Values estimated by a neural network (not calculations):

Calculations on Al(111) on YF3(001) (β-YF3 structure) with ML-r²SCAN+rVV10 (remark: this method failed a lab check) yield a work of separation of 0.56 J/m².
With ML-DFT (r2SCAN), we obtain for amorphous Ga24Se57Te19 (remark: a learned potential made the glass) a static dielectric constant of 16.9.
Calculations on amorphous Ni49Hf36Al15 oxide with ML-r²SCAN+rVV10 (remark: a learned potential made the glass) yield a density of 7.28 g/cm³.
With ML-r²SCAN with HSE06's shift, we obtain for amorphous AlMgOxNy (Al:Mg = 58:42, O:N = 76:24) (remark: a learned potential made the glass; this method failed a lab check) an estimated Tauc gap of 4.03 eV.
Calculations on the (1-10) facet of Y3MnO6 (P-1) (from the bulk band edges) with ML-hybrid DFT (HSE06) yield an ionization energy of 5.97 eV.
With ML-DFT (r2SCAN), we obtain for amorphous In0.61Hf0.34Sn0.05O1.695 (remark: a learned potential made the glass) a static dielectric constant of 17.3.
Calculations on bilayer AsTeBr with ML-r²SCAN+rVV10 (remark: this method failed a lab check) yield a work of separation of 0.259 J/m².
Calculations on amorphous As19Sb6Se69Te6 with ML-DFT (r2SCAN) (remark: a learned potential made the glass) yield a static dielectric constant of 13.6.
Calculations on Li7Pb2 (P-3m1) with ML-DFT (r2SCAN) yield a plasma frequency of 3.86 eV.
Calculations on dilute-limit Sb incorporation in Mn (P4132) with ML-DFT (r2SCAN) yield a heat of solution from its element of -0.15 eV.
With ML-r²SCAN with HSE06 band edges, we obtain for an O interstitial (O_i) in Lu3AlO6 (Cmc21) (remark: further charges may be stable) a transition level above valence band (+1/0) of 0.78 eV.
Calculations on monolayer MoSSe (S side down) contacted by Cu3Au(111) with ML-r²SCAN+rVV10 yield a unrelaxed work of separation of 0.85 J/m².
Calculations on the Au(001)/fluorite-type BaF2(111) interface with ML-r²SCAN+rVV10 with HSE06 band edges yield an electron barrier of 4.36 eV.
Calculations on amorphous SrSiTiOxNy (Sr:Si:Ti = 60:37:3, O:N = 73:27) with ML-hybrid DFT (HSE06) (remark: a learned potential made the glass) yield an estimated gap with tail states of 3.42 eV.
Calculations on MgZnTe2 (Cm) with ML-r²SCAN and r²SCAN+rVV10 yield a static dielectric constant of 8.7.
With ML-DFT (r2SCAN), we obtain for La2Zn7In (P-4m2) a bulk modulus of 74 GPa.